Properties predicted by machine learning for possibly hypothetical materials (not first-principles results):

We ran ML-HSE06 + SOC on In0.6875Ga0.3125As/In0.3125Al0.6875As on InSb(001) (remark: this method failed a lab check) and found that its valence-band offset (first layer minus the second layer) is 0.19 eV.

We ran ML-r2SCAN+rVV10 on amorphous Fe49Ga16S35 (remark: a learned potential made the glass) and found that its dens. is 5.53 g/cm^3.